Ba₂CdNpS₅ in Cmc2₁, #36, neptunium vacancy hopping, ion charge: 2, path: the easiest by ML-HSE06 on a learned potential's paths → migration barrier 1.98 eV
Mg3ZnTe4 in P-42m, Te migration by the interstitial mechanism, path: the easiest by ML-HSE06 on a learned potential's paths → migration barrier 0.30 eV
Ce3Pu3Te2 in P21/m, Te migration by the vacancy mechanism, path: the easiest by ML-r2SCAN on a learned potential's paths → migration barrier 1.78 eV
Ba₄Sc₂AlFe₄P₄N₅ in P2₁, #4, interstitial phosphorus diffusion, ion charge: 2, path: the easiest by ML-r2SCAN on a learned potential's paths → migration barrier 0.90 eV
AlB₂P₃ in Imm2, #44, aluminum vacancy hopping, ion charge: 2, path: the easiest by ML-HSE06 on a learned potential's paths → migration barrier 2.17 eV
V₁₂Ga₂NiO₃₃ in Cccm, #66, oxygen vacancy hopping, ion charge: -2, path: the easiest by ML-HSE06 on a learned potential's paths → migration barrier 0.86 eV
Ca₅Rh₂ in C2/c, #15, calcium vacancy hopping, path: the easiest by ML-r2SCAN on a learned potential's paths → migration barrier 0.43 eV
ordered Ga₀.₅Al₀.₅N in P3m1, #156, interstitial aluminum diffusion, ion charge: 3, path: the easiest by ML-r2SCAN on a learned potential's paths → migration barrier 1.21 eV
Au4PtBi in C2/m, Au migration by the vacancy mechanism, path: the easiest by ML-r2SCAN on a learned potential's paths → migration barrier 0.43 eV
Ca₂MnSbO₆ in P2₁/m, #11, calcium vacancy hopping, ion charge: 2, path: the easiest by ML-r2SCAN+U on a learned potential's paths → migration barrier 2.57 eV
La₃Hf₂B₆Rh₆ in P-1, #2, boron vacancy hopping, path: the easiest by ML-r2SCAN on a learned potential's paths → migration barrier 2.68 eV
BaZnTi₂O₆ in I4mm, #107, oxygen vacancy hopping, ion charge: -2, path: the easiest by ML-HSE06 on a learned potential's paths → migration barrier 0.47 eV
BiCuOTe in P4/nmm, #129, interstitial copper diffusion, ion charge: 1, path: the easiest by ML-r2SCAN on a learned potential's paths → migration barrier 0.06 eV
Cr in P6₃/mmc, #194, chromium vacancy hopping, path: the easiest by ML-r2SCAN on a learned potential's paths → migration barrier 1.16 eV
La4Ti2SnGePd8 in P-3m1, Pd migration by the vacancy mechanism, path: the easiest by ML-r2SCAN on a learned potential's paths → migration barrier 0.95 eV
C₉H₁₁MnN₉O₂ in C2/c, #15, nitrogen vacancy hopping, ion charge: 2, path: the easiest by ML-r2SCAN on a learned potential's paths → migration barrier 1.03 eV